Machine-learning estimates, not calculations

Q: What does surrogate HSE06 give for interstitial Li next to interstitial Mn in diamond cubic Si?
A: The binding energy of the pair in charge state +2 is -0.04 eV.

Q: What does ML-estimated HSE06 give for the Ca_Sn-S_O pair in rutile SnO2?
A: The binding energy (positive if they attract) (Ca_Sn(0) + S_O(+4) → Ca_Sn–S_O(+4)) is 4.8 eV.

Task: estimate the ML-predicted r2SCAN result for Y_Hf bound to a nearest-neighbour Hf vacancy [-5] in HfO2 (P21/c) (monoclinic).
Answer: diffusion barrier 2.76 eV

Task: estimate the ML-estimated r2SCAN result for interstitially diffusing Ta, q = +5 in La2O3 (P-3m1) (hexagonal).
Answer: energy barrier for diffusion (excluding formation) 2.27 eV

Task: estimate the estimated HSE06 result for a single Li atom replacing Ge next to the S-on-O substitution in quartz-type GeO2.
Answer: binding energy (positive if they attract) (between neutral defects) 4.14 eV

Task: estimate the ML-HSE06 result for interstitial cobalt beside platinum at a silicon site in zinc-blende SiGe (an ordered alloy) (remark: shallow levels aren't counted).
Answer: energy of the +1/0 transition above the valence band top 0.28 eV

Task: estimate the ML-HSE06 result for In on Ti's site next to Mo on Sr's site in tetragonal SrTiO3 (I4/mcm) (remark: shallow levels aren't counted).
Answer: ε(+2/+1) − E_V 1.69 eV

Task: estimate the surrogate r2SCAN result for Sb_int with charge 0 in Ge (diamond-cubic).
Answer: migration barrier 0.63 eV

Q: What does surrogate HSE06 give for P on Mo's site next to Si on Mo's site in bulk 2H-MoS2?
A: The energy gain upon P_Mo(-1) + Si_Mo(-2) → P_Mo–Si_Mo(-3) is -0.53 eV.

Task: estimate the estimated HSE06 result for La substituting for Ti with the P-on-O substitution as its nearest neighbour in anatase TiO2 (I41/amd) (remark: shallow levels aren't counted).
Answer: ε(+4/+2) − E_V 2.7 eV

Task: estimate the ML-predicted HSE06 result for a single Y atom replacing Sn immediately neighbouring one Mg atom in place of a host Sn atom in alpha-SnO (P4/nmm).
Answer: binding energy (positive if they attract) (between neutral defects) 0.27 eV

Task: estimate the ML-HSE06 result for interstitial Si atoms, q = -2 in InGaAs2 (P-4m2) (ordered zinc-blende).
Answer: activation energy for migration 0.84 eV

Task: estimate the estimated HSE06 result for the nearest-neighbour configuration of Cl substituting for C and Nb substituting for C in diamond.
Answer: binding energy (positive if they attract) (Cl_C(+3) + Nb_C(+1) → Cl_C–Nb_C(+4)) -1.41 eV

Q: What does ML-predicted HSE06 give for a vacant Y site beside C on the O site in cubic Y2O3?
A: The binding energy (positive if they attract) (Fermi level at the conduction band's bottom) is -1.75 eV.

Q: What does ML-estimated HSE06 give for the P_N substitutional defect next to the Cu interstitial in wurtzite GaN (remark: shallow levels aren't counted)?
A: The +1/-1 thermodynamic level (from VBM) is 3.06 eV.

Q: What does estimated r2SCAN give for Pt atom at an interstitial site, q = +1 in WSe2 (bulk 2H)?
A: The migration barrier is 0.97 eV.

Task: estimate the estimated HSE06 result for the Lu_Al-Zn_Al complex in wurtzite AlN (remark: shallow levels aren't counted).
Answer: 0/-1 thermodynamic level below the CBM 4.61 eV

Task: estimate the estimated HSE06 result for a single La atom replacing Ga adjacent to an empty Ga lattice site in zinc-blende GaAs (F-43m) (remark: shallow levels aren't counted).
Answer: thermodynamic charge transition level (-1/-2) from the valence band 0.61 eV

Q: What does surrogate HSE06 give for a nearest-neighbor pair of Cl on the As site and C substituting for Al in zinc-blende AlAs (F-43m) (remark: shallow levels aren't counted)?
A: The transition level for 0/-1 relative to the VBM is 1.84 eV.

Task: estimate the ML-estimated HSE06 result for Mo on the Zn site paired with a Zn vacancy, q = -1 in ZnSe (F-43m) (zinc-blende).
Answer: migration barrier 1.8 eV

Task: estimate the ML-estimated HSE06 result for F on O's site next to Sr on Ga's site in beta-Ga2O3 (C2/m) (remark: shallow levels aren't counted).
Answer: thermodynamic +1/0 level above the valence band 0.57 eV

Q: What does ML-HSE06 give for a B_Si substitution next to an O atom occupying a Si site in 4H-SiC?
A: The fixed-charge binding energy (q = 0) is 0.98 eV.

Q: What does ML-r2SCAN give for Co(i)(0) in zinc-blende GaSb?
A: The rate-limiting migration barrier is 0.29 eV.

Task: estimate the ML-HSE06 result for the +4 state of Ge in interstitial configuration in LiTaO3 (R3c) (rhombohedral).
Answer: migration barrier 2.54 eV

Q: What does ML-HSE06 give for the N_O substitutional defect paired with one Ca atom in place of a host Zn atom at nearest-neighbour distance in InGaZnO4 (P2/m) (an ordered alloy) (remark: shallow levels aren't counted)?
A: The location of ε(0/-1) above the valence band edge is 2.11 eV.

Q: What does estimated r2SCAN give for interstitial S with charge -2 in Sc2O3 (Ia-3) (bixbyite)?
A: The migration enthalpy is 1.85 eV.

Task: estimate the surrogate HSE06 result for Re on the Zr sublattice immediately neighbouring one P atom in place of a host Hf atom in HfZrO4 (Pc) (an ordered alloy) (remark: shallow levels aren't counted).
Answer: -4/-5 thermodynamic level (from VBM) 5.3 eV

Q: What does ML-HSE06 give for the O vacancy beside a Sc_Al substitution in alpha-Al2O3?
A: The binding energy of the 0 complex is 0.56 eV.

Q: What does ML-estimated HSE06 give for a complex of carbon replacing a zinc atom and an extra, interstitial hydrogen atom in wurtzite ZnO (P63mc)?
A: The binding energy (attraction positive) for C_Zn(+2) + H_i(+1) → C_Zn–H_i(+3) is 0.22 eV.

Q: What does ML-HSE06 give for interstitially diffusing N carrying total charge +3 in rhombohedral LaAlO3?
A: The rate-limiting migration barrier is 1.12 eV.

Q: What does ML-r2SCAN give for Ga on the Be site paired with a Be vacancy, q = -1 in wurtzite BeO?
A: The hopping barrier for long-range diffusion is 1.98 eV.

Task: estimate the ML-estimated HSE06 result for interstitial Cu next to interstitial Ni in h-BN (P63/mmc).
Answer: binding energy (positive if they attract) (Cu_i(+2) + Ni_i(+1) → Cu_i–Ni_i(+3)) -1.38 eV